Estimates, from a fitted model

Table. ML-estimated band gap [eV].
Zn0.58Hg0.42Te (F-43m) is 0.80
AuZn(PSe3)2 is 1.65
CaSO3 (Pnma) is 6.13
V2Sr4O9 is 2.99
Rb2SnHg3S6 is 2.40
Ta0.6K2.4Ag3As2 is 1.09
RbH4Co is 2.78
Ag2SbBr5 (R-3m) is 2.48
Ag2BeGeTe4 (I-4) is 1.00
MnVSe2O8 (Aem2) is 2.20
As2Se3Si2Te2 is 1.27
AsRuO is 1.38
Sr0.1Ba1.9V3Si5O18 is 2.63
EuIn0.5Bi1.5ClO4 is 2.28
Mg2LaGaSe5 is 2.25
K2Rb2Cu4B6O15 is 2.44